Rough figures, taken from calculations and perturbed at random.

System: F incorporated on the O sublattice complexed with F incorporated on the O sublattice (F_O–F_O) in cubic yttrium oxide (Ia3̄); functional: approximate r2SCAN meta-GGA; metastable E(1+/0) - E_VBM: 4.34 eV.
Turning to cadmium substituted for aluminum or gallium at the interface between AlAs and the GaAs(001) substrate (1.56×10¹⁴ per cm²), the approximate HSE06 hybrid DFT interfacial segregation energy relative to bulk AlAs amounts to -0.07 eV.
What does approximate HSE06 hybrid DFT give for the complex binding energy (isolated defects minus complex) for (P_C–Cᵢ)³⁺ from P_C¹⁺ + Cᵢ²⁺ of a C interstitial complexed with P incorporated on the C sublattice (Cᵢ–P_C) in 4H-silicon carbide (P6₃mc) (remark: P_C–C_i(+3) has rearranged away from the named sites)? -0.97 eV.
The unrelaxed work of adhesion for crystalline HfTiN₂/a-ZrO₂, interfacial oxygen 4.5 nm⁻² (remark: a learned potential made the glass), according to approximate r2SCAN meta-GGA, is about 5.6 J/m^2.
[approximate HSE06 hybrid DFT] The complex binding energy (isolated defects minus complex) for neutral pair from neutral constituents for Fe on Ga's site next to Sn on Ga's site in wurtzite GaN (P63mc) is 0.76 eV.
Approximate r2SCAN meta-GGA puts the dopant–vacancy binding energy (positive for a bound pair) for V_Al-mediated Cu_Al diffusion in aluminum (Fm3̄m, fcc) at 0.0 eV.
